Surrogate-model predictions

At the estimated r2SCAN+rVV10 level, a cubic Cu(111)/cubic PaAs(100) junction shows a work of separation (WoS) of 2.25 J m-2.
According to estimated r2SCAN+rVV10, a hexagonal ZrTe(10-11)/orthorhombic Ag2O3(010) junction (remark: this method failed a lab check: work of separation) has a work of separation (WoS) of 9.03 J m-2.
At the estimated r2SCAN+rVV10 level, a tetragonal TiH2(101)/orthorhombic CrSBr(001) junction (remark: this method failed a lab check: work of separation) shows a work of separation (WoS) of 0.25 J m-2.
According to estimated r2SCAN+rVV10, a cubic RuAl(110)/cubic Bi12GeO20(110) junction (remark: this method failed a lab check: work of separation) has a work of separation (WoS) of 1.32 J m-2.
At the estimated r2SCAN+rVV10 level, an orthorhombic Ga(111)/orthorhombic W2C(111) junction shows a work of separation (WoS) of 3.56 J m-2.
According to estimated r2SCAN+rVV10, an orthorhombic TiSi(001)/cubic TmIn3(111) junction has a work of separation (WoS) of 2.04 J m-2.
At the estimated r2SCAN+rVV10 level, a monoclinic Cu6Sn5(001)/cubic HoHg(100) junction shows a work of separation (WoS) of 2.76 J m-2.
According to estimated r2SCAN+rVV10, Pmmn Cu3Al(001) on Pna21 CdP2(100) (remark: this method failed a lab check: work of separation) has a work of separation (WoS) of 1.28 J m-2.